Machine-learning estimates.

| crystal | space group | method | mean electron effective mass [m_e] |
|---|---|---|---|
| Li<sub>2</sub>CoP<sub>2</sub>O<sub>7</sub> | P4<sub>2</sub>/mnm | ML-r2SCAN+U | 37 |